These calculated values have been blurred a little, so none is exact

| compound | symmetry | system | method | remark | result |
|---|---|---|---|---|---|
| o-HfO2 | Pca21 | nearest-neighbour pair of Ti on the Hf sublattice and the Mg-on-Hf substitution | approximate HSE06 | - | -2/-3 transition level relative to the CBM (downward) 2.11 eV |
| wurtzite GaN | - | C occupying one Ga site in the first coordination shell of C at a site normally held by Ga | approximate HSE06 | - | -1/-2 transition level relative to the CBM (downward) 0.52 eV |
| α-Al2O3 | R-3c | Cl atom occupying an O site paired with a F_O substitution | approximate HSE06 | - | transition level below conduction band (0/-2) 0.33 eV |
| monoclinic ZrO2 | P21/c | O monovacancy and substitutional Ca on the Zr site on neighbouring sites | approximate HSE06 | - | ε(-1/-2) measured down from the conduction band edge 0.37 eV |
| silicon | - | nearest-neighbor pair of Zn replacing a Si atom and a Pt atom occupying a Si site | approximate HSE06 | - | transition level below conduction band (0/-1) 0.01 eV |
| 4H-SiC | - | Mg occupying one Si site as a nearest neighbour of a vacant Si site | approximate HSE06 | Mg_Si–v_Si(0) can rearrange into a lower defect; Mg_Si–v_Si can rearrange into a lower defect | +1/0 thermodynamic level below the CBM 2.82 eV |